SrMnP$_{2}$O$_{8}$ (space group #12)
functional: ML-r2SCAN+U
13 component of the elastic stiffness tensor in Voigt notation: 42 GPa

Zn$_{3}$Sr$_{4}$Si$_{5}$ (space group #187)
functional: ML-r2SCAN
13 component of the elastic stiffness tensor in Voigt notation: 28 GPa

C$_{8}$H$_{14}$N$_{4}$OS (space group #2)
functional: ML-r2SCAN+rVV10 and r2SCAN
13 component of the elastic stiffness tensor in Voigt notation: 10 GPa

YNb2Zn9 (space group R-3m)
functional: ML-r2SCAN
13 component of the elastic stiffness tensor in Voigt notation: 71 GPa

Sn$_{2}$BeCdSb$_{4}$ (space group #82)
functional: ML-r2SCAN+rVV10
13 component of the elastic stiffness tensor in Voigt notation: 36 GPa

YPr$_{3}$Sb$_{4}$ (space group #65)
functional: ML-r2SCAN+rVV10
13 component of the elastic stiffness tensor in Voigt notation: 44 GPa

GaEr$_{3}$S$_{6}$ (space group #36)
functional: ML-r2SCAN
13 component of the elastic stiffness tensor in Voigt notation: 45 GPa

Nb$_{4}$Ba$_{4}$O$_{11}$ (space group #65)
functional: ML-r2SCAN
13 component of the elastic stiffness tensor in Voigt notation: 90 GPa

Co$_{4}$MnMgLa (space group #164)
functional: ML-r2SCAN
13 component of the elastic stiffness tensor in Voigt notation: 49 GPa

Ni$_{3}$Ta$_{5}$Ba (space group #129)
functional: ML-r2SCAN
13 component of the elastic stiffness tensor in Voigt notation: 53 GPa

rubidium ditungstate (space group #64)
functional: ML-r2SCAN
13 component of the elastic stiffness tensor in Voigt notation: 23 GPa

KHSi$_{2}$O$_{5}$ (space group #62)
functional: ML-r2SCAN
13 component of the elastic stiffness tensor in Voigt notation: 20 GPa

ZrMg$_{4}$N$_{5}$ (space group #12)
functional: ML-r2SCAN
13 component of the elastic stiffness tensor in Voigt notation: 78 GPa

NiHo12Y4O3 (space group R3m)
functional: ML-r2SCAN
13 component of the elastic stiffness tensor in Voigt notation: 35 GPa

Zn3Al8 (space group Immm)
functional: ML-r2SCAN
13 component of the elastic stiffness tensor in Voigt notation: 65 GPa

ReCuF$_{6}$ (space group #2)
functional: ML-r2SCAN
13 component of the elastic stiffness tensor in Voigt notation: 25 GPa